According to ML-r2SCAN, monoclinic Ce(BF4)2 in C2/m has a splitting between the top valence band and the next same-spin band of 0.402 eV.
According to ML-r2SCAN, tetragonal ZnFe2Pd in I-4m2 has a FM stabilisation energy against the most favourable competing order of 65 meV per magnetic atom.
At the ML-r2SCAN level, monoclinic Zn5InSn in C2/c shows a g(E_F) of 0.311 per eV per atom.
At the ML-r2SCAN level, orthorhombic La2NiPtZn4 in Amm2 shows a N(E_F) of 0.443 per eV per atom.